Estimated by a model fitted to DFT

Within ML-predicted r2SCAN+rVV10, TaN(11-20) [P-6m2] grown on cubic MgS(100) (remark: this method failed a lab check: work of separation) is found to have a work of interfacial separation of 1.38 J/m². cubic V3Si(100) grown on hexagonal Nb3S4(11-20) was studied in ML-predicted r2SCAN+rVV10, where its work of interfacial separation equals 2.22 J/m².